Estimates, from a fitted model

# ML-estimated thermal conductivity [W/(m K)]; ML-estimated bulk modulus [gigapascals]; ML-estimated volume per atom [Å³]; ML-estimated highest phonon frequency [cm⁻¹]; ML-estimated shear modulus [gigapascals]
PtBiS | 8.5 102 21 290 32
Sr3Ga2H6O9 | 1.90 64 10.8 2700 31
Cs6HPb3Br18Cl | 0.302 11.2 36 460 5.5
Si2Ru | 16.8 199 13.8 490 110
Al2Ba3Ge3O12 | 2.87 93 14.8 910 47
Fe5Er3O12 garnet | 5.6 163 11.7 730 74
In0.65B0.35N | 14.2 170 11.9 1100 80
Ga0.6Te0.4 | 2.13 37.1 27 230 22